1. amorphous Si<sub>2</sub>Ta<sub>2</sub>O<sub>9</sub> on a Ge substrate: ML-r2SCAN with hybrid band edges (remark: a learned potential made the glass; this method failed a lab check) electron barrier 2.18 eV
2. amorphous La<sub>0.7</sub>Be<sub>0.3</sub>O<sub>1.35</sub> on a GaN substrate: ML-r2SCAN with hybrid band edges (remark: a learned potential made the glass; this method failed a lab check) electron barrier 1.82 eV
3. amorphous Si<sub>x</sub>Hf<sub>1−x</sub>O<sub>2</sub> (x = 0.8) on a monolayer WS<sub>2</sub> substrate: ML-r2SCAN with hybrid band edges (remark: a learned potential made the glass; this method failed a lab check) electron barrier 2.57 eV
4. amorphous GdLuO<sub>3</sub> on a GaN substrate: ML-r2SCAN with hybrid band edges (remark: a learned potential made the glass; this method failed a lab check) electron barrier 1.36 eV